Approximate values: calculated results with some random noise added.

Approximate hybrid DFT (HSE06) | the Mg-for-Ga or Mg-for-In substitution at the heterointerface of In0.25Ga0.75As on (001)-oriented GaAs (areal density 1.56 × 10¹⁴ cm⁻²) | E_seg (relative to bulk In0.25Ga0.75As) | about 0.11 eV
Approximate hybrid DFT (HSE06) predicts the metastable donor ionization energy (+/0) for the H_{i}–V_{O} pair in α-Al2O3 (remark: the atom fills the vacancy) to be 1.0 eV.
With exchange and correlation described by approximate HSE06 + spin-orbit coupling, the ΔEv (Al0.0625Ga0.9375N relative to Al0.75Ga0.25N) for Al0.0625Ga0.9375N/Al0.75Ga0.25N on Al0.5625Ga0.4375N(0001) (remark: this method failed a lab check: barrier for holes) is about 0.6 eV.
Our approximate r2SCAN+rVV10 with HSE06 band edges estimate of the ΔEc (RbSmS2 relative to ZrO2) for R-3m RbSmS2(10-14) on Pca21 ZrO2(110) (remark: 4f levels left out) is about 0.2 eV.
If you need the E_mig for 3D diffusion for diffusion of interstitial manganese in ordered zinc-blende Si0.5Ge0.5 (charge state +1, unpaired electrons: 4), approximate hybrid DFT (HSE06) gives about 0.5 eV.
The approximate hybrid DFT (HSE06) binding energy for Hf_{Si}^{0} + Zr_{Si}^{-} -> (Hf_{Si}-Zr_{Si})^{-} (positive = bound) for Hf on Si's site next to Zr on Si's site in alpha-quartz SiO2 (P3221) is about 0.1 eV.
Question: For the CdS/MgSe heterojunction (substrate: InP(001)), what is the ΔEc (MgSe relative to CdS) in approximate HSE06 + spin-orbit coupling? Answer: 1.1 eV.
Within the approximate hybrid DFT (HSE06) approximation, the Em along [0 1 0] for Sn migration by the interstitial mechanism in YF3 (Pnma, orthorhombic, charge +4) takes the value about 1.15 eV.
This section concerns the V_{Ge}–C_{Si} pair in zinc-blende Si0.5Ge0.5 (chemically ordered alloy) (remark: C_Si–v_Ge(0) can rearrange into a lower defect; C_Si–v_Ge(-1) can rearrange into a lower defect), whose acceptor ionization energy (0/−) in approximate hybrid DFT (HSE06) is 0.45 eV.
Checked the approximate DFT (r2SCAN) upper-bound migration barrier for 3D percolation for diffusion of interstitial beryllium in rutile GeO2 (charge state +2) and got 2.52 eV.
As for InSe(0001) [P-6m2] on a tetragonal Ga2Te5(100) substrate, the ΔEc (InSe relative to Ga2Te5) with approximate r2SCAN+rVV10 with HSE06 band edges comes out at about -0.1 eV.
For the H_{i}–V_{Zn} pair in zinc-blende ZnSe, the metastable acceptor ionization energy (0/−) at the approximate hybrid DFT (HSE06) level of theory is 0.52 eV.
Here the binding energy for F_{O}^{+} + N_{O}^{-} -> (F_{O}-N_{O})^{0} (positive = bound) for the N_{O}–F_{O} pair in zircon-type HfSiO4 is given by approximate hybrid DFT (HSE06) as 0.7 eV.
As for 1L-TiS3 supported on Fe(110) (remark: the sheet didn't stay whole), the work of separation without relaxation with approximate r2SCAN+rVV10 comes out at 2.8 J/m2.
Q: What is the approximate hybrid DFT (HSE06) binding energy for neutral pair from neutral constituents (positive = bound) for F on O's site next to F on O's site in MgO (Fm-3m)? A: 0.56 eV.
For 1L-MoTe2 supported on Cu(100), the work of separation without relaxation at the approximate r2SCAN+rVV10 level of theory is about 0.90 J/m2.
The predicted shift in band alignment of GaP with respect to silicon for Ge in place of Si at the interface of GaP on Si(001) (1.69×10¹⁴ per cm²), using approximate hybrid DFT (HSE06), is -0.01 eV.
